ML-r²SCAN+rVV10 predicts that an Al (100) (Fm3̄m)/Cu₂CdGeTe₄ (103) (I4̄2m) junction, coincidence cell 2 (remark: this method failed a lab check) has an interface separation energy of 1.04 J/m². ML-r²SCAN+rVV10 predicts that a BaZrO₃ (100) (Pm3̄m)/CoAl₂O₄ (110) (Fd3̄m) junction, coincidence cell 2 (remark: this method failed a lab check) has an interface separation energy of 1.57 J/m².